{"compound": "monoclinic Li₂Mo₂O₇ (lithium dimolybdate)", "space_group": "C2/m", "method": "ML-HSE06", "remark": "without LO-TO splitting", "maximum zone-center phonon frequency (no LO-TO splitting) [cm^-1]": 1013}
{"compound": "orthorhombic Cs₁₅Cu₆Hg₂P₆I₉", "space_group": "Fmm2", "method": "ML-r2SCAN+rVV10", "remark": "without LO-TO splitting", "maximum zone-center phonon frequency (no LO-TO splitting) [cm^-1]": 387}
{"compound": "non-crystalline Ta-Ti-O-N (cation ratio Ta:Ti = 86:14, N/(N+O) = 0.05)", "method": "an ML model of a learned potential", "density (d) [g/cm³]": 6.1}
{"compound": "(0001) rhombohedral TiRuB₃ surface", "space_group": "R-3m", "method": "ML-r2SCAN", "surface energy [J/m2]": 2.1}
{"compound": "non-crystalline HfNbOx (Hf:Nb = 59:41)", "method": "ML-r2SCAN with HSE06's shift", "remark": "a learned potential made the glass; this method failed a lab check", "estimated Tauc-plot optical bandgap [eV]": 4.3}
{"compound": "hexagonal MoS₂(0001)/Cu₃TaS₄(110) heterojunction", "method": "ML-r2SCAN+rVV10 with HSE06 band edges", "valence band offset (MoS₂ relative to Cu₃TaS₄) [eV]": -0.4}
{"compound": "monoclinic PbTaF₇", "space_group": "P2₁", "method": "ML-r2SCAN+rVV10", "remark": "without LO-TO splitting", "maximum zone-center phonon frequency (no LO-TO splitting) [cm^-1]": 686}
{"compound": "hexagonal TaMo₄ReS₁₂", "space_group": "P-6", "system": "vacancy-mediated Mo self-diffusion, ion charge: 1, path: the easiest", "method": "ML-HSE06 on a learned potential's paths", "migration energy ΔE_m [eV]": 2.2}